At the ML-DFT (r2SCAN) level, orthorhombic K₄InGaN₂ (#59) shows a modulus of elasticity in tension of 23 GPa.
At the ML-DFT (r2SCAN) level, SrMnIn3Au (P-3m1) shows a modulus of elasticity in tension of 60 GPa.
At the ML-DFT (r2SCAN) level, hexagonal LiY₂₇B₅₃ (#187) shows a modulus of elasticity in tension of 300 GPa.
At the ML-DFT (r2SCAN) level, monoclinic Ba₄Au₅Ge₃ (#8) shows a modulus of elasticity in tension of 53 GPa.